# Learned estimates of DFT results for possibly hypothetical materials

According to ML-r²SCAN, a largely disordered La3Hf gate electrode on a-ZrO2, interfacial oxygen 4.5 nm⁻² (remark: a learned potential made the glass) has an unrelaxed work of adhesion of 4.41 J/m².

At the ML-r²SCAN level, Ti3Co on amorphous ZrO2 with 2 O/nm² between them (remark: a learned potential made the glass) shows an unrelaxed work of adhesion of 4.31 J/m².

According to ML-r²SCAN, Sr3Ir on amorphous ZrO2 with 2 O/nm² between them (remark: a learned potential made the glass) has an unrelaxed work of adhesion of 3.02 J/m².

At the ML-r²SCAN level, crystalline Tc3Al on amorphous ZrO2 (remark: a learned potential made the glass) shows an unrelaxed work of adhesion of 2.18 J/m².

At the ML-r²SCAN level, crystalline WZrN2 on amorphous Al2O3 (remark: a learned potential made the glass) shows an unrelaxed work of adhesion of 1.33 J/m².

At the ML-r²SCAN level, an AlTa gate electrode on a-ZrO2 (remark: a learned potential made the glass) shows an unrelaxed work of adhesion of 2.38 J/m².

At the ML-r²SCAN level, a Ti3Y gate electrode on a-HfSiO4 (remark: a learned potential made the glass) shows an unrelaxed work of adhesion of 3.09 J/m².

According to ML-r²SCAN, a Zn3Au gate electrode on a-HfO2 (remark: a learned potential made the glass) has an unrelaxed work of adhesion of 0.98 J/m².

According to ML-r²SCAN, a largely disordered Pb3Ti gate electrode on a-SiO2 (remark: a learned potential made the glass) has an unrelaxed work of adhesion of 0.20 J/m².

According to ML-r²SCAN, an InAl gate electrode on a-ZrO2 (remark: a learned potential made the glass) has an unrelaxed work of adhesion of 1.37 J/m².

At the ML-r²SCAN level, a GaRh gate electrode on a-HfO2 (remark: a learned potential made the glass) shows an unrelaxed work of adhesion of 1.10 J/m².

At the ML-r²SCAN level, an AgHf gate electrode on a-Al2O3 (remark: a learned potential made the glass) shows an unrelaxed work of adhesion of 1.52 J/m².

According to ML-r²SCAN, a largely disordered LuZr gate electrode on a-HfO2 (remark: a learned potential made the glass) has an unrelaxed work of adhesion of 4.42 J/m².

According to ML-r²SCAN, a largely disordered ReV gate electrode on a-ZrO2 (remark: a learned potential made the glass) has an unrelaxed work of adhesion of 3.60 J/m².

At the ML-r²SCAN level, a crystalline Ti3Mo gate electrode on a-HfO2 (remark: a learned potential made the glass) shows an unrelaxed work of adhesion of 4.04 J/m².

At the ML-r²SCAN level, a Sn3Ir gate electrode on a-SiO2 (remark: a learned potential made the glass) shows an unrelaxed work of adhesion of 0.04 J/m².

At the ML-r²SCAN level, a crystalline PdZn gate electrode on a-HfO2, interfacial oxygen 4.5 nm⁻² (remark: a learned potential made the glass) shows an unrelaxed work of adhesion of 3.14 J/m².

At the ML-r²SCAN level, a largely disordered Ca gate electrode on a-Al2O3, interfacial oxygen 7 nm⁻² (remark: a learned potential made the glass) shows an unrelaxed work of adhesion of 2.54 J/m².

At the ML-r²SCAN level, a Co3Ag gate electrode on a-HfSiO4, interfacial oxygen 7 nm⁻² (remark: a learned potential made the glass) shows an unrelaxed work of adhesion of 1.50 J/m².

At the ML-r²SCAN level, a Mo3Si gate electrode on a-Al2O3 (remark: a learned potential made the glass) shows an unrelaxed work of adhesion of 1.62 J/m².

At the ML-r²SCAN level, a largely disordered W3Ca gate electrode on a-ZrO2, interfacial oxygen 7 nm⁻² (remark: a learned potential made the glass) shows an unrelaxed work of adhesion of 3.29 J/m².

According to ML-r²SCAN, crystalline W3MoN4 on amorphous HfO2 (remark: a learned potential made the glass) has an unrelaxed work of adhesion of 1.74 J/m².

According to ML-r²SCAN, largely disordered RuZr on amorphous HfSiO4 (remark: a learned potential made the glass) has an unrelaxed work of adhesion of 2.98 J/m².

According to ML-r²SCAN, a Cu3Lu gate electrode on a-Al2O3 (remark: a learned potential made the glass) has an unrelaxed work of adhesion of 2.34 J/m².